Predictions of a model fitted to DFT for possibly hypothetical materials (not calculations):

tetragonal BaMn3S4 (I-42d, No. 122) | ML-r²SCAN | effective mass (holes) 3.5 m₀
Fe2Ni2BiAsO9 (R3) | ML-r²SCAN | effective mass (holes) 4.6 m₀
orthorhombic CaSc2Po4 (Pnnm, No. 58) | ML-r2SCAN+rVV10 | effective mass (holes) 0.277 m₀
monoclinic Li6Al2Ga2Sb9H7 (P21/m, No. 11) | ML-r2SCAN+rVV10 | effective mass (holes) 0.45 m₀
RbFeV2O7 (P21/c) | ML-r2SCAN+U | effective mass (holes) 11.7 m₀
monoclinic C16H12CdN6O4 (C2/c, No. 15) | ML-r2SCAN+rVV10 | effective mass (holes) 10.0 m₀
monoclinic RaCuGaF7 (C2, No. 5) | ML-r2SCAN+U | effective mass (holes) 28.7 m₀
monoclinic RaTh(PO4)2 (C2/c, No. 15) | ML-r²SCAN | effective mass (holes) 5.4 m₀
monoclinic Cs3TaNb2O6F6 (Pc, No. 7) | ML-r²SCAN | effective mass (holes) 3.7 m₀
monoclinic Ba3Al10TiO20 (C2/m, No. 12) | ML-r²SCAN | effective mass (holes) 4.6 m₀
trigonal ZnAlIO6 (P-31c, No. 163) | ML-r²SCAN | effective mass (holes) 4.0 m₀
orthorhombic Cu17Sr7O24 (Pmm2, No. 25) | ML-r²SCAN | effective mass (holes) 1.17 m₀